Surrogate-model predictions

Formula, Space group, Case, Theory, Result
rhombohedral LaAlO3, R-3c, Nb on La's site next to interstitial H, ML-predicted hybrid DFT (HSE06), binding energy of the complex (isolated defects minus complex) for Nb_La^{+1} + H_i^{-1} → (Nb_La–H_i)^{0} 1.34 eV
hexagonal lanthanum(III) oxide, -, substitutional gallium on the lanthanum site adjacent to substitutional silicon on the lanthanum site, estimated hybrid DFT (HSE06), binding energy of the complex (isolated defects minus complex) for Ga_La^{0} + Si_La^{+1} → (Ga_La–Si_La)^{+1} 0.41 eV
ferroelectric orthorhombic hafnium dioxide, -, substitutional iron on the hafnium site adjacent to substitutional selenium on the oxygen site, estimated hybrid DFT (HSE06), binding energy of the complex (isolated defects minus complex) for Fe_Hf^{-2} + Se_O^{-2} → (Fe_Hf–Se_O)^{-4} 0.51 eV
alpha-aluminium oxide, -, substitutional carbon on the oxygen site adjacent to copper in an interstitial position, surrogate hybrid DFT (HSE06), binding energy of the complex (isolated defects minus complex) for C_O^{0} + Cu_i^{+1} → (C_O–Cu_i)^{+1} 1.6 eV
β-Si3N4, P63/m, Al on Si's site next to Zr on Si's site, estimated hybrid DFT (HSE06), binding energy of the complex (isolated defects minus complex) for Al_Si^{-1} + Zr_Si^{0} → (Al_Si–Zr_Si)^{-1} -0.03 eV
wurtzite zinc(II) oxide, P6_3mc, substitutional boron on the zinc site adjacent to substitutional tellurium on the oxygen site, ML-estimated hybrid DFT (HSE06), binding energy of the complex (isolated defects minus complex) for B_Zn^{+1} + Te_O^{0} → (B_Zn–Te_O)^{+1} 0.85 eV
wurtzite gallium(III) nitride, -, substitutional germanium on the gallium site adjacent to substitutional manganese on the gallium site, surrogate hybrid DFT (HSE06), "binding energy of the complex (isolated defects minus complex) for p-type limit, E_F = E_v -0.79 eV"
rutile germanium oxide, P4_2/mnm, substitutional tin on the germanium site adjacent to a germanium vacancy, estimated hybrid DFT (HSE06), binding energy of the complex (isolated defects minus complex) for Sn_Ge^{0} + V_Ge^{-2} → (Sn_Ge–V_Ge)^{-2} 0.39 eV
2H-MoS2, P63/mmc, Mg on Mo's site next to W on Mo's site, ML-estimated hybrid DFT (HSE06), binding energy of the complex (isolated defects minus complex) for Mg_Mo^{-2} + W_Mo^{0} → (Mg_Mo–W_Mo)^{-2} -0.05 eV
4H-carborundum, P6_3mc, substitutional lutetium on the silicon site adjacent to substitutional oxygen on the carbon site, ML-estimated hybrid DFT (HSE06), binding energy of the complex (isolated defects minus complex) for Lu_Si^{-1} + O_C^{+1} → (Lu_Si–O_C)^{0} 2.28 eV
BN (boron nitride), F-43m, substitutional beryllium on the boron site adjacent to substitutional chlorine on the nitrogen site, estimated hybrid DFT (HSE06), binding energy of the complex (isolated defects minus complex) for Be_B^{-1} + Cl_N^{0} → (Be_B–Cl_N)^{-1} 0.88 eV
monoclinic zirconium oxide, P2_1/c, substitutional fluorine on the oxygen site adjacent to substitutional tungsten on the zirconium site, estimated hybrid DFT (HSE06), binding energy of the complex (isolated defects minus complex) for F_O^{+1} + W_Zr^{+2} → (F_O–W_Zr)^{+3} -0.38 eV
zinc blende Si0.5Ge0.5, -, "substitutional phosphorus on the germanium site adjacent to copper in an interstitial position, alloy in an ordered configuration", ML-hybrid DFT (HSE06), binding energy of the complex (isolated defects minus complex) for E_F = E_v + E_g/2 -0.17 eV
zinc blende indium(III) phosphide, -, substitutional sulfur on the phosphorus site adjacent to fluorine in an interstitial position, ML-estimated hybrid DFT (HSE06), binding energy of the complex (isolated defects minus complex) for neutral pair from neutral constituents 1.6 eV
hafnon (hafnium orthosilicate), -, substitutional beryllium on the silicon site adjacent to a hafnium vacancy, ML-predicted hybrid DFT (HSE06), "binding energy of the complex (isolated defects minus complex) for n-type limit, E_F = E_c -2.21 eV"
ordered Hf0.5Zr0.5O2, Pc, "substitutional gallium on the hafnium site adjacent to substitutional rhenium on the hafnium site, alloy in an ordered configuration", surrogate hybrid DFT (HSE06), binding energy of the complex (isolated defects minus complex) for Ga_Hf^{-1} + Re_Hf^{-4} → (Ga_Hf–Re_Hf)^{-5} -0.28 eV
cubic cerium(IV) oxide, -, substitutional arsenic on the cerium site adjacent to substitutional carbon on the oxygen site, estimated hybrid DFT (HSE06), binding energy of the complex (isolated defects minus complex) for As_Ce^{-1} + C_O^{-1} → (As_Ce–C_O)^{-2} 1.79 eV
bixbyite In2O3, Ia-3, Ti on In's site next to interstitial Cl, ML-predicted hybrid DFT (HSE06), binding energy of the complex (isolated defects minus complex) for Ti_In^{+1} + Cl_i^{+1} → (Ti_In–Cl_i)^{+2} -0.06 eV
beta-gallia, -, substitutional lanthanum on the gallium site adjacent to an oxygen self-interstitial, ML-predicted hybrid DFT (HSE06), binding energy of the complex (isolated defects minus complex) for La_Ga^{0} + O_i^{+1} → (La_Ga–O_i)^{+1} 0.47 eV
cuprite dicopper oxide, -, substitutional niobium on the copper site adjacent to substitutional tantalum on the copper site, ML-hybrid DFT (HSE06), binding energy of the complex (isolated defects minus complex) for Nb_Cu^{+1} + Ta_Cu^{+2} → (Nb_Cu–Ta_Cu)^{+3} -0.77 eV
diamond cubic elemental silicon, Fd-3m, beryllium substitutional adjacent to fluorine in an interstitial position, ML-predicted hybrid DFT (HSE06), "binding energy of the complex (isolated defects minus complex) for p-type limit, E_F = E_v 1.65 eV"
tetragonal rutile stannic oxide, -, substitutional silver on the tin site adjacent to substitutional nitrogen on the oxygen site, ML-predicted hybrid DFT (HSE06), binding energy of the complex (isolated defects minus complex) for E_F = E_v + E_g/2 2.25 eV
zinc blende gallium(III) arsenide, F-43m, substitutional zirconium on the gallium site adjacent to iron in an interstitial position, ML-predicted hybrid DFT (HSE06), binding energy of the complex (isolated defects minus complex) for Zr_Ga^{+1} + Fe_i^{0} → (Zr_Ga–Fe_i)^{+1} 0.16 eV
zinc blende gallium(III) phosphide, -, fluorine in an interstitial position adjacent to nickel in an interstitial position, ML-predicted hybrid DFT (HSE06), binding energy of the complex (isolated defects minus complex) for F_i^{+1} + Ni_i^{0} → (F_i–Ni_i)^{+1} 0.81 eV
C, Fd-3m, Cl on C's site next to interstitial Li, ML-predicted hybrid DFT (HSE06), binding energy of the complex (isolated defects minus complex) for Cl_C^{-1} + Li_i^{0} → (Cl_C–Li_i)^{-1} 4.58 eV
germanium-I, -, gold substitutional adjacent to a sulfur substitutional, estimated hybrid DFT (HSE06), binding energy of the complex (isolated defects minus complex) for Au_Ge^{-1} + S_Ge^{0} → (Au_Ge–S_Ge)^{-1} 1.5 eV
cubic scandium(III) oxide, Ia-3, substitutional gallium on the oxygen site adjacent to substitutional lutetium on the scandium site, ML-estimated hybrid DFT (HSE06), binding energy of the complex (isolated defects minus complex) for Ga_O^{+5} + Lu_Sc^{0} → (Ga_O–Lu_Sc)^{+5} 0.08 eV
low quartz (silicon dioxide), -, substitutional fluorine on the oxygen site adjacent to substitutional iron on the silicon site, ML-estimated hybrid DFT (HSE06), binding energy of the complex (isolated defects minus complex) for F_O^{-1} + Fe_Si^{-1} → (F_O–Fe_Si)^{-2} -0.28 eV
zinc-blende ZnS, F-43m, Si on Zn's site next to a vacancy of Zn, ML-predicted hybrid DFT (HSE06), binding energy of the complex (isolated defects minus complex) for neutral pair from neutral constituents 4.98 eV
periclase (magnesia), -, oxygen vacancy adjacent to iron in an interstitial position, ML-estimated hybrid DFT (HSE06), binding energy of the complex (isolated defects minus complex) for V_O^{+1} + Fe_i^{+2} → (V_O–Fe_i)^{+3} -0.15 eV
2H-aluminium nitride, -, substitutional arsenic on the nitrogen site adjacent to substitutional boron on the aluminum site, ML-predicted hybrid DFT (HSE06), "binding energy of the complex (isolated defects minus complex) for p-type limit, E_F = E_v 1.94 eV"
InGaZnO4 (indium gallium zinc oxide), P2/m, "oxygen-on-zinc antisite defect adjacent to vanadium in an interstitial position, alloy in an ordered configuration", ML-estimated hybrid DFT (HSE06), "binding energy of the complex (isolated defects minus complex) for n-type limit, E_F = E_c 3.86 eV"